Approximate values from a learned model:

| Formula | Functional | Interface energy [J/m²] |
|---|---|---|
| NiGa/4H-SiC (0001) stack | ML-r²SCAN | 1.63 |
| RhSi/diamond (100) stack | ML-r²SCAN | 4.15 |